| formula | symmetry | theory | remark | result |
|---|---|---|---|---|
| Y5Ge3–F-terminated diamond (110) interface | - | ML-r²SCAN with HSE06 band edges | this method failed a lab check | Schottky barrier to the conduction band 0.8 eV |
| Mo2C–Si (001) interface, with segregated Hf | - | ML-r²SCAN with HSE06 band edges | this method failed a lab check | Schottky barrier to the conduction band 0.4 eV |
| (4 0 -1)-oriented Bi2SSe2 surface | #12 | ML-r²SCAN+rVV10 | - | specific surface energy 0.3 J m⁻² |
| AuNi2CuIn4 | #123 | ML-r²SCAN+rVV10 | - | modulus of rigidity (G) 32 GPa |
| Bi3In12Al2Li2 | #31 | ML-r2SCAN | - | estimated E_g 0.0 eV |
| AlZn4Cu | #15 | ML-r2SCAN | - | modulus of rigidity (G) 37 GPa |
| Nb2Se3 on 6H-SiC(0001) | - | ML-r²SCAN with HSE06 band edges | this method failed a lab check | Schottky barrier to the conduction band 0.4 eV |
| FeB4 on 4H-SiC(0001) | - | ML-r²SCAN with HSE06 band edges | this method failed a lab check | Schottky barrier to the conduction band 0.7 eV |
| CaCoSi | P4/nmm | ML-r²SCAN+rVV10 | - | intraband plasma frequency 3.6 eV |
| RaTl4Se7 | #31 | ML-r²SCAN and r²SCAN+rVV10 | - | optical dielectric constant 9 |
| TiGa3–3C-SiC (001) interface | - | ML-r²SCAN with HSE06 band edges | this method failed a lab check | Schottky barrier to the conduction band 0.4 eV |
| (0 1 0)-oriented Fe5LaSr2Ni2O13 surface | #46 | ML-r²SCAN+U | - | ionization potential (IP) 5.3 eV |